Surrogate-model predictions

We ran ML-r2SCAN+rVV10 on fcc Pt(111) grown on MoSi2-type OsAl₂(001) (remark: this method failed a lab check: work of separation) and found that its interface separation energy is 4.7 J/m².
We ran ML-r2SCAN+rVV10 on hexagonal SrPd₅(101̄0) grown on cubic ZnSe(100) (remark: this method failed a lab check: work of separation) and found that its interface separation energy is 1.7 J/m².